Surrogate-model predictions

hexagonal AuSn(101̄1) grown on hexagonal BaAgSb(0001) was studied in estimated r²SCAN+rVV10 (remark: this method failed a lab check: work of separation), where its ideal work of separation (W_sep) equals 1.09 J/m^2.